Neural-network predictions for known or invented materials (not simulated directly).

When VTc$_{3}$Se$_{2}$S$_{2}$ [F$\bar{4}$3m] is calculated with ML-r2SCAN, the spectral position of the reflectivity minimum is 508 nm.
We ran ML-r2SCAN on Zr$_{2}$Ti$_{2}$N$_{3}$ [C2/m] and found that its spectral position of the reflectivity minimum is 619 nm.
When Y10Sc7Mn14 [P-6m2] is calculated with ML-r2SCAN, the spectral position of the reflectivity minimum is 478 nm.
We ran ML-r2SCAN on Na$_{2}$Pt$_{3}$P [P4$_{3}$32] and found that its spectral position of the reflectivity minimum is 541 nm.
When Ti$_{4}$NiRh [P4/mmm] is calculated with ML-r2SCAN, the spectral position of the reflectivity minimum is 416 nm.
We ran ML-r2SCAN on YCu$_{2}$MnSi [I4mm] and found that its spectral position of the reflectivity minimum is 455 nm.
When BaCa$_{3}$Mg$_{2}$Ag$_{4}$ [P31m] is calculated with ML-r²SCAN+rVV10, the spectral position of the reflectivity minimum is 538 nm.
When Pd$_{2}$Zn$_{2}$In [P4/mbm] is calculated with ML-r2SCAN, the spectral position of the reflectivity minimum is 534 nm.
We ran ML-r2SCAN on V2Pd6Zn [Fmmm] and found that its spectral position of the reflectivity minimum is 491 nm.
We ran ML-r2SCAN on Ca$_{4}$La$_{4}$V$_{3}$Si$_{2}$Sb$_{4}$Pd$_{3}$ [Pm] and found that its spectral position of the reflectivity minimum is 536 nm.
When Cu2GaSe4 [P-42m] is calculated with ML-r2SCAN, the spectral position of the reflectivity minimum is 572 nm.
When BaPt$_{4}$Sn [F$\bar{4}$3m] is calculated with ML-r2SCAN, the spectral position of the reflectivity minimum is 638 nm.
When Sr2YAlIn2Ag3 [C2/m] is calculated with ML-r2SCAN, the spectral position of the reflectivity minimum is 466 nm.
We ran ML-r²SCAN+rVV10 on TiTeSe [R3m] and found that its spectral position of the reflectivity minimum is 551 nm.
When Ca$_{3}$HfMgTaMoPb [C2/m] is calculated with ML-r2SCAN, the spectral position of the reflectivity minimum is 514 nm.
We ran ML-r2SCAN on ZrFe2Al2 [I4/mmm] and found that its spectral position of the reflectivity minimum is 473 nm.